Surrogate-model predictions

When rhombohedral AlF3(01-12) with a TiSi2(001) (Cmcm) overlayer is calculated with estimated r2SCAN+rVV10 (remark: this method failed a lab check: work of separation), the work of separation (WoS) is 0.42 J/m^2.
When Fe(110) on TiAl-terminated antiperovskite-structured Ti3AlN(001) is calculated with estimated r2SCAN+rVV10 (remark: this method has passed no lab check, and failed one on pairs that react), the interfacial cleavage energy is 3.71 J/m^2.
When rhombohedral BaSiF6(11-20) with a bcc Nb(110) overlayer is calculated with estimated r2SCAN+rVV10 (remark: this method failed a lab check: work of separation), the work of separation (WoS) is 0.51 J/m^2.
When cubic SrS(100) with a defect chalcopyrite ZnIn2Te4(100) overlayer is calculated with estimated r2SCAN+rVV10, the work of separation (WoS) is 0.3 J/m^2.